Surrogate-model predictions

Q: What does ML-predicted HSE give for a La dopant on an Al site neighboring a vanadium interstitial in alpha-Al₂O₃ (remark: shallow levels aren't counted)?
A: The trap level E_t − E_v (3+/2+) is 2.34 eV.

Task: estimate the ML-predicted HSE result for a Nb dopant on a Zn site neighboring a Si dopant on a Zn site in wurtzite ZnO.
Answer: E_b (> 0 is attractive) for neutral pair from neutral constituents -0.92 eV

Q: What does ML-predicted HSE give for a substitutional Pd impurity neighboring a Ni interstitial in diamond cubic Si (Fd-3m) (remark: shallow levels aren't counted)?
A: The trap level E_t − E_v (0/1-) is 0.83 eV.

Task: estimate the ML-estimated HSE result for a Ca dopant on an In site neighboring a Mo dopant on an In site in bixbyite In₂O₃ (remark: shallow levels aren't counted).
Answer: trap level E_t − E_v (2+/1+) 2.02 eV

Q: What does ML-predicted HSE give for a N dopant on an As site neighboring a Nb dopant on a Ga site in CuAu-I ordered InGaAs₂ (ordered mixed crystal)?
A: The E_b (> 0 is attractive) for neutral pair from neutral constituents is 0.46 eV.

Task: estimate the ML-HSE result for vacancy-assisted diffusion of substitutional Hf on Zr sites in ZrO₂ (P4₂/nmc) (tetragonal, net charge -4).
Answer: migration barrier 3.26 eV

Q: What does ML-estimated HSE give for Pdᵢ diffusion in Ga₂O₃ (C2/m) (β-phase, net charge 0)?
A: The migration barrier is 0.32 eV.

Task: estimate the ML-predicted r²SCAN result for Feᵢ diffusion in ZnTe (F-43m) (zinc-blende, triply positive).
Answer: migration barrier 0.76 eV